Estimates, from a fitted model

ML-estimated Debye temperature [kelvin]
POs2: 358
Ir0.97Pt0.03P2: 500
Cr0.97Ni0.03: 604
Yb3Si2Ni2: 259
EuSbPd2: 169
Mo5P0.61B2.39: 503
Ba11Pb3C8: 151
Cd(NbIn)6 (P6/mmm): 312